Surrogate-model predictions

When the NdSe2 (100) [P2_1/c]/GaSb (100) [F-43m] interface is calculated with ML-r2SCAN+rVV10, the W_sep is 0.86 J m-2.
We ran ML-r2SCAN+rVV10 on P63/mmc Sr(10-10) on P63/mmc Ru2B3(10-12) and found that its W_sep is 2.66 J m-2.
We ran ML-r2SCAN+rVV10 on the Ti5Al2C3 (0001) [R-3m]/ZrO2 (101) [P4_2/nmc] interface (remark: this method failed a lab check: work of separation) and found that its W_sep is 2.44 J m-2.
We ran ML-r2SCAN+rVV10 on P63/mmc NiAs(10-11) on P63/mmc PtSn(10-11) and found that its W_sep is 2.19 J m-2.
When Cmcm Zr3AlN(021) on I4/mmm Nd2O2Te(103) is calculated with ML-r2SCAN+rVV10 (remark: this method failed a lab check: work of separation), the W_sep is 1.6 J m-2.
When the YB2 (11-20) [P6/mmm]/Cu15Si4 (110) [I-43d] interface is calculated with ML-r2SCAN+rVV10, the W_sep is 3.34 J m-2.
We ran ML-r2SCAN+rVV10 on the Pr2O2Te (101) [I4/mmm]/BaCu2S2 (101) [Pnma] interface and found that its W_sep is 0.94 J m-2.
We ran ML-r2SCAN+rVV10 on Ga(010) on RhSi(110) (FeSi structure) (remark: this method has passed no lab check, and failed one on pairs that react) and found that its W_sep is 2.14 J m-2.
When the MnSb (10-10) [P6_3/mmc]/Ca2Al2O5 (010) [Ima2] interface is calculated with ML-r2SCAN+rVV10 (remark: this method failed a lab check: work of separation), the W_sep is 0.8 J m-2.
When the ZrS (001) [P4/nmm]/Ni3Sn4 (100) [C2/m] interface is calculated with ML-r2SCAN+rVV10, the W_sep is 1.58 J m-2.
When the Ag (001)/YF3 (010) interface is calculated with ML-r2SCAN+rVV10 (remark: this method failed a lab check: a work of adhesion's change between two substrates), the W_sep is 0.4 J m-2.
We ran ML-r2SCAN+rVV10 on the HoTe (100) [Fm-3m]/TiRu (111) [Pm-3m] interface and found that its W_sep is 2.46 J m-2.